ML-HSE06 gives LiCo11O12 (lithium cobalt oxide) (C2/m, No. 12) a sub-gap reflectivity R of 0.15.

ML-r2SCAN gives Bi4MgO9 (bismuth magnesium oxide) (P2/c, No. 13) a sub-gap reflectivity R of 0.17.

ML-r2SCAN gives DyLiP4O12 (C2/c, No. 15) a sub-gap reflectivity R of 0.056.

ML-HSE06 gives Sr2ZnP2 (Cmc21) a sub-gap reflectivity R of 0.22.

ML-r2SCAN gives intermetallic Ti3Ni4Bi4 (I-42m, No. 121) a sub-gap reflectivity R of 0.44.

ML-HSE06 predicts that Zr3O3N2 (Cm, No. 8) has a sub-gap reflectivity R of 0.15.

ML-HSE06 gives Ti2ZnReO6 (titanium zinc rhenium oxide) (I4/m, No. 87) a sub-gap reflectivity R of 0.21.

ML-HSE06 predicts that C4H14Cs2O10Te2V2 (P-1) has a sub-gap reflectivity R of 0.067.

ML-HSE06 predicts that CuBe5O6 (copper beryllium oxide) (C2/m, No. 12) has a sub-gap reflectivity R of 0.08.

ML-HSE06 gives delafossite TmAgO2 a sub-gap reflectivity R of 0.12.

ML-HSE06 gives Cs2RbTbCl6 (cesium rubidium terbium chloride) (Fm-3m, No. 225) a sub-gap reflectivity R of 0.049.

ML-HSE06 predicts that CdMoTeO6 (P-421m) has a sub-gap reflectivity R of 0.12.

ML-r2SCAN gives Ag2HfO3 (P-1) a sub-gap reflectivity R of 0.17.

ML-r2SCAN+U and HSE06 gives NaTiGe2O6 (P-1) a sub-gap reflectivity R of 0.09.

ML-HSE06 predicts that SrAgBiS3 (strontium silver bismuth sulfide) (P2_1/m, No. 11) has a sub-gap reflectivity R of 0.21.

ML-r2SCAN predicts that ScNbO4 (scandium niobium oxide) (I4_1/a, No. 88) has a sub-gap reflectivity R of 0.15.